ML estimates for known or invented materials.

Calculations on BiSc2AlS6 in I-42m, no. 121 with ML-DFT-r2SCAN (remark: without LO-TO splitting) yield a highest-frequency Γ mode without LO–TO splitting of 451 cm⁻¹.
Calculations on cobalt(0001) on an antifluorite-type sodium oxide (110) substrate with ML-r2SCAN+rVV10 with HSE06 band edges yield an n-type Schottky barrier of 0.57 eV.
With ML-r2SCAN+rVV10, we obtain for melt-quenched amorphous As8K7Te69Se16 (remark: a learned potential made the glass) a Young's modulus of elasticity of 18.6 GPa.
With ML-r2SCAN on a learned potential's paths, we obtain for migration of the Ag interstitial in Ba2Ag2HgO2Se2 in I4/mmm, no. 139 (ion charge: 1, path: the easiest) a migration barrier of 0.01 eV.
Calculations on silicon with a Sc0.9Lu0.1O1.5 overlayer with ML-r2SCAN with hybrid band edges (remark: a learned potential made the glass; this method failed a lab check) yield a conduction-band edge of Sc0.9Lu0.1O1.5 above that of Si of 1.59 eV.
Calculations on a TlMoB5O10(100) slab in P2_1/c, no. 14 with ML-DFT-r2SCAN yield a surface energy of 0.19 J/m².
Calculations on a neutral O vacancy defect (Va_O) in LiVPdO4 in Cmcm, no. 63 (O-rich) with ML-r2SCAN+U yield an E_f of 3.74 eV.
Calculations on Ca16Zr15WO48 in P-1, no. 2 with ML-DFT-r2SCAN yield a CBM effective mass of 2.27 m_0.
With ML-DFT-HSE06, we obtain for Li4TaAl2In6P3N16 in Pmn21 an estimated band gap of 2.74 eV.
Calculations on a SnGe2O6(100) slab in C2, no. 5 with ML-DFT-r2SCAN yield a VBM depth below vacuum of 8.22 eV.
Calculations on PrGa2Si2 in Fddd with ML-DFT-r2SCAN yield a bulk elastic modulus of 78 GPa.
With ML-r2SCAN+rVV10 with HSE06 band edges, we obtain for cubic cadmium sulfide (100) covered by rhodium(III) sulfide (100) a valence-band edge of Rh2S3 above that of CdS of 1.01 eV.
Calculations on BL Zn3Si2O5(OH)4 (SG #185) with ML-r2SCAN+rVV10 (remark: this method failed a lab check) yield a work of adhesion of 0.349 J/m².
Calculations on a film of boron arsenide (110) on orthorhombic strontium zirconate (001) with ML-r2SCAN+rVV10 (remark: this method failed a lab check) yield an interfacial work of separation of 1.87 J/m².
Calculations on substitutional Sr on the Rb site (SrRb) in CsRb2CaH5 in Immm, no. 71 with ML-DFT-HSE06 (remark: further charges may be stable) yield a trap level E_t − E_v (0/-1) of 4.07 eV.
Calculations on a HfS2(0001) slab in P6_3/mmc, no. 194 with ML-RPBE yield a RPBE adsorption energy of CO of -0.09 eV.